Neural-network predictions:

crystal & method & remark & electron barrier [eV] \\
\hline
cubic YNiBi (110) covered by rutile-type RuO2 (100) & ML-r²SCAN+rVV10 with HSE06 band edges & this method failed a lab check & 0.34 \\
tetragonal SnF4 (001) covered by cubic LaPd3 (100) & ML-r²SCAN+rVV10 with HSE06 band edges & this method failed a lab check & -0.04 \\
trigonal La2O3 (01-11) covered by orthorhombic Pd3Te2 (010) & ML-r²SCAN+rVV10 with HSE06 band edges & this method failed a lab check & 2.85 \\
Cmcm Nb2B3(010) on Pnma LaYO3(001) & ML-r²SCAN+rVV10 with HSE06 band edges & this method failed a lab check & 2.33 \\
monoclinic Ca3V2O8 (100) covered by NaCl-type ThP (100) & ML-r²SCAN+rVV10 with HSE06 band edges & this method failed a lab check & 0.51 \\
benitoite-type BaTiSi3O9 (0001) covered by tetragonal CrO2 (100) & ML-r²SCAN+rVV10 with HSE06 band edges & this method failed a lab check & 3.09 \\
Pm-3m Cu3Au(100) on F-43m SiGe(110) & ML-r²SCAN+rVV10 with HSE06 band edges & this method failed a lab check & 0.82 \\
trigonal Ge2As2Te5 (0001) covered by delafossite PtCoO2 (0001) & ML-r²SCAN+rVV10 with HSE06 band edges & this method failed a lab check & 0.04 \\
F-43m NiMnSb(111) on Cmce BaSiN2(010) & ML-r²SCAN+rVV10 with HSE06 band edges & this method failed a lab check & 2.82 \\
cubic Mg2Sn (111) covered by NaCl-type InTe (111) & ML-r²SCAN+rVV10 with HSE06 band edges & this method failed a lab check & 0.22 \\
cubic Rb2O (111) covered by cubic VH2 (111) & ML-r²SCAN+rVV10 with HSE06 band edges & this method failed a lab check & 2.10 \\
InSe (0001) (P-6m2) covered by hexagonal Hf (0001) & ML-r²SCAN+rVV10 with HSE06 band edges & this method failed a lab check & 0.70 \\
rhombohedral B6As (10-11) covered by cubic LaZn (110) & ML-r²SCAN+rVV10 with HSE06 band edges & this method failed a lab check & 1.32 \\
cubic AlAs (110) covered by fcc Ni (111) & ML-r²SCAN+rVV10 with HSE06 band edges & this method failed a lab check & 0.72 \\
rhombohedral NaN3 (01-12) covered by TiSi2 (021) (Cmcm) & ML-r²SCAN+rVV10 with HSE06 band edges & this method failed a lab check & 2.58 \\
t-ZrO2 (101) covered by rhombohedral Bi (01-15) & ML-r²SCAN+rVV10 with HSE06 band edges & this method failed a lab check & 1.65 \\